Machine-learning estimates, not calculations

Task: estimate the surrogate HSE06 result for a nearest-neighbor pair of a C_i interstitial and Ba substituting for Zr in monoclinic ZrO2 (remark: shallow levels aren't counted).
Answer: location of ε(-3/-4) above the valence band edge 4.19 eV

Task: estimate the estimated HSE06 result for the C_Si-Cl_Si pair in silicon.
Answer: pair binding energy (C_Si(0) + Cl_Si(0) + e⁻ → C_Si–Cl_Si(-1)) 1.3 eV

Task: estimate the ML-predicted HSE06 result for diffusing Ru interstitials [+2] in MoS2 (bulk 2H).
Answer: diffusion barrier 1.48 eV

Task: estimate the ML-predicted HSE06 result for Bi_int carrying total charge +5 in polar orthorhombic HfO2.
Answer: energy barrier for diffusion (excluding formation) 2.53 eV

Task: estimate the surrogate HSE06 result for a single Ca atom replacing Si next to Hf substituting for Zr in ZrSiO4 (I41/amd) (remark: shallow levels aren't counted).
Answer: location of ε(+2/+1) above the valence band edge 0.32 eV

Q: What does estimated HSE06 give for the nearest-neighbour pair of Cu on the La sublattice and one Sr atom in place of a host La atom in hexagonal La2O3 (P-3m1)?
A: The E_B (neutral) is 0.7 eV.

Q: What does ML-estimated HSE06 give for the nearest-neighbour pair of a single Ga atom replacing B and Al occupying one B site in zinc-blende BN?
A: The energy released by the reaction Al_B(0) + Ga_B(-1) → Al_B–Ga_B(-1) is -0.12 eV.

Task: estimate the ML-r2SCAN result for diffusing Te interstitials, q = +2 in α-quartz SiO2.
Answer: migration barrier 0.51 eV

Task: estimate the ML-estimated HSE06 result for Fe on Zn's site next to Sr on Zn's site in wurtzite ZnO (P63mc).
Answer: energy lowering upon pairing, Fe_Zn(+2) + Sr_Zn(0) → Fe_Zn–Sr_Zn(+2) 0.13 eV

Task: estimate the estimated r2SCAN result for Mg interstitial with charge +2 in ZnTe (zinc-blende).
Answer: migration barrier 0.78 eV

Q: What does ML-predicted HSE06 give for the Fe_Be-Ti_Be complex in wurtzite BeO (remark: shallow levels aren't counted)?
A: The +1/0 level relative to the VBM is 5.28 eV.

Task: estimate the estimated HSE06 result for a nearest-neighbor pair of a Mo_Sn substitution and In in place of one Sn atom in litharge-type SnO.
Answer: binding energy (positive if they attract) (In_Sn(-1) + Mo_Sn(+2) → In_Sn–Mo_Sn(+1)) 0.48 eV

Q: What does ML-predicted HSE06 give for Ti on Ga's site next to interstitial F in wurtzite GaN?
A: The binding energy evaluated at the conduction band's bottom is 0.63 eV.

Task: estimate the surrogate HSE06 result for the C_Cd-I_Te pair in zinc-blende CdTe (F-43m) (remark: shallow levels aren't counted).
Answer: thermodynamic charge transition level (+3/+1) from the valence band 0.33 eV

Q: What does surrogate HSE06 give for a Cu_i interstitial next to interstitial oxygen in bixbyite Y2O3?
A: The fixed-charge binding energy (q = +2) is 0.26 eV.

Q: What does ML-HSE06 give for a Te atom occupying a N site paired with Zr replacing a Si atom in β-Si3N4 (remark: shallow levels aren't counted)?
A: The distance of the 0/-1 level below the conduction band is 1.43 eV.

Q: What does ML-HSE06 give for a Cu interstitial beside Fe in place of one Al atom in alpha-Al2O3 (R-3c)?
A: The fixed-charge binding energy (q = +3) is -0.15 eV.

Q: What does ML-estimated HSE06 give for a complex of Au in place of one Si atom and a Co atom at an interstitial site in 4H-SiC (P63mc) (remark: shallow levels aren't counted)?
A: The 0/-1 level, VBM-referenced is 1.69 eV.

Q: What does ML-predicted r2SCAN give for interstitial Ag, q = 0 in HfZrO4 (ordered ferroelectric)?
A: The migration energy is 1.18 eV.

Q: What does ML-estimated HSE06 give for a nearest-neighbor pair of a beryllium atom at an interstitial site and substitutional nitrogen on the oxygen sublattice in bixbyite In2O3 (remark: shallow levels aren't counted)?
A: The (+4/+3) level measured from the valence band maximum is 0.75 eV.

Q: What does surrogate HSE06 give for a K_Al substitution paired with a Sc atom occupying an Al site in wurtzite AlN (P63mc) (remark: shallow levels aren't counted)?
A: The location of ε(+2/+1) above the valence band edge is 0.29 eV.

Task: estimate the ML-estimated HSE06 result for the Nb_Ge substitutional defect adjacent to a single Ge vacancy in zinc-blende SiGe (an ordered alloy).
Answer: complex binding energy, Nb_Ge(0) + v_Ge(-2) → Nb_Ge–v_Ge(-2) 1.23 eV

Task: estimate the surrogate HSE06 result for Al on Ge's site next to Zn on Ge's site in diamond-cubic Ge (Fd-3m) (remark: shallow levels aren't counted).
Answer: position of the -2/-3 level above the VBM 0.52 eV

Q: What does ML-predicted HSE06 give for the +1 state of Al atom at an interstitial site in Ga2O3 (C2/m) (β-phase)?
A: The energy barrier for diffusion (excluding formation) is 1.13 eV.